Machine-learning estimates for known or invented materials (not first-principles results):

ML-r2SCAN+rVV10 with HSE06 band edges run on Mg3CdSe4 (P-43m), Cd on Mg's site, in the growth that favours it most (remark: further charges may be stable) finished: formation energy with Fermi level in mid gap = -0.01 eV
ML-HSE06+SOC run on Zn0.75Mg0.25Se0.25Te0.75/GaSb heterostructure on a (001) In0.75Al0.25As substrate (remark: this method failed a lab check) finished: hole barrier from the first layer into the second = -1.11 eV